Properties predicted by machine learning for known or invented materials (not simulated directly)

We ran ML-r2SCAN+rVV10 on monoclinic Be1 Ga1 Mg1 Na1 Te4 (P2₁/c, no. 14) and found that its effective mass of holes is 0.79 m_0.

We ran ML-r2SCAN on monoclinic Cs1 S5 Y3 (C2/m, no. 12) and found that its effective mass of holes is 1.32 m_0.

When Cs2ZnCl4 (Pnma) is calculated with ML-r2SCAN+rVV10, without spin-orbit coupling, averaged at 300 K, over all directions, the direction-averaged hole mass is 2.91 m_0.

We ran ML-r2SCAN+rVV10 on triclinic Br2 Cl4 H14 Hg18 O6 (P1̄, no. 2) and found that its effective mass of holes is 1.23 m_0.

When rhombohedral O3 Pb1 Pd1 (R3c, no. 161) is calculated with ML-r2SCAN+U, the effective mass of holes is 1.66 m_0.

When tetragonal Be1 Cd1 S4 Zn2 (I4̄2m, no. 121) is calculated with ML-r2SCAN+rVV10, the effective mass of holes is 0.85 m_0.

When monoclinic As1 Cd1 H1 Rb2 (P2₁/m, no. 11) is calculated with ML-r2SCAN+rVV10, the effective mass of holes is 1.72 m_0.

We ran ML-r2SCAN+rVV10 on triclinic Br7 Cl1 Gd1 Na1 Th1 (P1, no. 1) and found that its effective mass of holes is 3.3 m_0.

We ran ML-r2SCAN+rVV10 on monoclinic Cl2 O2 Sr3 (C2/m, no. 12) and found that its effective mass of holes is 7.6 m_0.

We ran ML-r2SCAN on double perovskite La₂MgHfO₆ and found that its effective mass of holes is 2.96 m_0.

When Cs16Ti3GeO16 (P21/m) is calculated with ML-r2SCAN, the effective mass of holes is 13.0 m_0.

When tetragonal Hf1 La2 Mo1 O8 (I4̄, no. 82) is calculated with ML-r2SCAN, the effective mass of holes is 3.6 m_0.